Machine-learning estimates, not calculations

Calculations on In on Zn's site next to Na on Zn's site in zinc-blende ZnSe (F-43m) with surrogate HSE06 yield a binding energy (positive if they attract) (Fermi level at the conduction band's bottom) of 0.39 eV. With estimated HSE06, we obtain for Br(i) diffusion in zinc-blende cadmium telluride (No. 216) (q=+1) a migration barrier of 0.67 eV.